* In0.4375Ga0.5625As0.25Sb0.75/In0.125Al0.125Ga0.75Sb heterostructure (substrate: In0.3125Ga0.6875Sb(001)): ML-HSE06+SOC (remark: this method failed a lab check) conduction band offset Ec(In0.125Al0.125Ga0.75Sb) − Ec(In0.4375Ga0.5625As0.25Sb0.75) 0.38 eV
* In0.25Al0.75As/In0.8125Ga0.1875As0.5P0.5 on InP(110): ML-HSE06+SOC (remark: this method failed a lab check) conduction band offset Ec(In0.8125Ga0.1875As0.5P0.5) − Ec(In0.25Al0.75As) -0.66 eV
* In0.3125Ga0.6875As0.5Sb0.5/In0.8125Ga0.1875As0.875P0.125 heterostructure (substrate: In0.375Al0.625As(001)): ML-HSE06+SOC (remark: this method failed a lab check) conduction band offset Ec(In0.8125Ga0.1875As0.875P0.125) − Ec(In0.3125Ga0.6875As0.5Sb0.5) -0.44 eV
* Si/Si0.59375Ge0.3125Sn0.09375 on Ge(001): ML-HSE06+SOC (remark: this method failed a lab check) conduction band offset Ec(Si0.59375Ge0.3125Sn0.09375) − Ec(Si) 0.48 eV
* GaP/In0.375Ga0.625As0.4375P0.5625 heterostructure (substrate: GaAs(001)): ML-HSE06+SOC (remark: this method failed a lab check) conduction band offset Ec(In0.375Ga0.625As0.4375P0.5625) − Ec(GaP) -0.03 eV
* Al0.875In0.125As/InP heterostructure (substrate: Ge(110)): ML-HSE06+SOC (remark: this method failed a lab check) conduction band offset Ec(InP) − Ec(In0.125Al0.875As) -0.26 eV
* Al0.5625In0.4375Sb/MgTe heterostructure (substrate: CdTe(001)): ML-HSE06+SOC (remark: this method failed a lab check) conduction band offset Ec(MgTe) − Ec(In0.4375Al0.5625Sb) 0.66 eV
* GaSb/MgTe0.1875Se0.8125 heterostructure (substrate: InP(001)): ML-HSE06+SOC (remark: this method failed a lab check) conduction band offset Ec(MgSe0.8125Te0.1875) − Ec(GaSb) 0.09 eV
* Zn0.9375Cd0.0625S0.1875Se0.8125/Al0.875Ga0.125As0.625Sb0.375 heterostructure (substrate: In0.375Ga0.625As(001)): ML-HSE06+SOC (remark: this method failed a lab check) conduction band offset Ec(Al0.875Ga0.125As0.625Sb0.375) − Ec(Zn0.9375Cd0.0625S0.1875Se0.8125) 0.46 eV
* GaAs/AlSb on GaAs(001): ML-HSE06+SOC (remark: this method failed a lab check) conduction band offset Ec(AlSb) − Ec(GaAs) -0.01 eV
* Sn0.125Ge0.875/Zn0.875Mg0.125S0.6875Te0.3125 heterostructure (substrate: Si0.1875Ge0.8125(001)): ML-HSE06+SOC (remark: this method failed a lab check) conduction band offset Ec(Zn0.875Mg0.125S0.6875Te0.3125) − Ec(Ge0.875Sn0.125) 0.26 eV
* Ga0.4375Al0.5625As/In0.5Ga0.5As0.3125P0.6875 heterostructure (substrate: AlAs(110)): ML-HSE06+SOC (remark: this method failed a lab check) conduction band offset Ec(In0.5Ga0.5As0.3125P0.6875) − Ec(Al0.5625Ga0.4375As) -0.34 eV